Estimates for ideal, clean interfaces

| formula | method | remark | work of separation [J/m²] |
|---|---|---|---|
| Ta2AlC(0001)/NdOBr(001) junction | estimated r²SCAN+rVV10 | this method failed a lab check: work of separation | 0.59 |
| PtGe(001)/MoN(10-11) junction | estimated r²SCAN+rVV10 | - | 2.71 |
| TmIn3(111)/NbBO4(100) junction | estimated r²SCAN+rVV10 | this method failed a lab check: work of separation | 1.66 |
| Fm-3m Ag(100) on I4/mcm SrS2(112) | estimated r²SCAN+rVV10 | this method failed a lab check: work of separation | 0.94 |